ML estimates for real and hypothetical materials (not simulated directly):

We ran ML-r2SCAN on Hf6VBi2 (P-62m) and found that its states at Fermi level with spin-orbit coupling is 0.69 per eV per atom. We ran ML-r2SCAN on orthorhombic Al6VTi5 (Immm, no. 71) and found that its states at Fermi level with spin-orbit coupling is 0.575 per eV per atom. We ran ML-r²SCAN+rVV10 on monoclinic AlBa2SbAs (P2_1/m, no. 11) and found that its states at Fermi level with spin-orbit coupling is 0.471 per eV per atom. We ran ML-r2SCAN on tetragonal PdSn4NiCu18 (P4/mmm, no. 123) and found that its states at Fermi level with spin-orbit coupling is 0.328 per eV per atom. We ran ML-r2SCAN on hexagonal Sr3Sc10S3 (P-62m, no. 189) and found that its states at Fermi level with spin-orbit coupling is 0.71 per eV per atom. We ran ML-r2SCAN on rhombohedral PdZr2As (R-3m, no. 166) and found that its states at Fermi level with spin-orbit coupling is 0.68 per eV per atom. When Zn4Cu2Ni12PPt3 (Cmmm) is calculated with ML-r2SCAN, the states at Fermi level with spin-orbit coupling is 0.67 per eV per atom. When Ba2PtAl4Si3 (P-4m2) is calculated with ML-r2SCAN, the states at Fermi level with spin-orbit coupling is 0.284 per eV per atom.